These calculated values have been blurred a little, so none is exact.

According to approximate r²SCAN, the transition level above valence band (+2/+1) for the Li–vacancy complex (Li_Al–v_N) in wurtzite aluminum nitride equals about -0.3 eV.
For the Ge–Nb complex (Ge_Zr–Nb_Zr) in monoclinic zirconia (P21/c, No. 14), approximate r²SCAN gives the transition level above valence band (+2/+1) as -0.3 eV.
[approximate HSE] The transition level above valence band (0/-1) for Au on Si's site next to interstitial vanadium (V, which isn't a vacancy) in diamond cubic Si (Fd-3m) is 0.68 eV.
The value we adopt for the approximate PBE0 transition level above valence band (0/-2) of the Y–O complex (Y_La–O_i) in hexagonal lanthanum oxide is about 2.45 eV.
Estimated transition level above valence band (-2/-3) for a vacancy of O next to a vacancy of Si in Si2N2O (Cmc21) (remark: v_O–v_Si(-3) may not be converged) (approximate HSE): about 4.3 eV.
Approximate HSE transition level above valence band (+1/0) for the Hf–Mg complex (Hf_In–Mg_In) in cubic indium oxide: 0.45 eV.
If approximate HSE is used for the Be–Mg complex (Be_B–Mg_B) in hexagonal boron nitride (remark: Be_B–Mg_B(+2) can rearrange into a lower defect; the host may rearrange around Be_B–Mg_B(+1)), the resulting transition level above valence band (+2/+1) is 0.2 eV.
In the approximate r²SCAN description of N replacing O (N_O) in θ-alumina, the transition level above valence band (0/-1) is 2.05 eV.
The transition level above valence band (+1/-1) that approximate r²SCAN assigns to the Al–F complex (Al_Ga–F_i) in hexagonal gallium nitride (remark: Al_Ga–F_i can rearrange into a lower defect) is about 0.19 eV.
The entry for the F–Zr complex (F_O–Zr_Hf) in ferroelectric orthorhombic hafnium oxide records the approximate r²SCAN transition level above valence band (+1/0) as about 4.4 eV.
Note that the approximate r²SCAN transition level above valence band (+2/+1) for N on O's site next to Zr on Sc's site in cubic Sc2O3 (Ia-3) is about 0.53 eV.
In approximate PBE0, the transition level above valence band (+4/+3) associated with the Sn–W complex (Sn_In–W_In) in bixbyite indium oxide is 2.27 eV.
